Estimates for ideal, clean interfaces

Ga(010) coating on CoSi(110) by ML-predicted r²SCAN+rVV10 (remark: this method has passed no lab check, and failed one on pairs that react) → work of separation 2.17 J m-2
β-Mo2N(101) on a cubic V3Sb(100) substrate by ML-predicted r²SCAN+rVV10 → work of separation 5.09 J m-2